Q: What does ML-r2SCAN+rVV10 give for amorphous Sb22Te27Se51 (remark: a learned potential made the glass)?
A: The mass per unit volume is 5.28 g cm⁻³.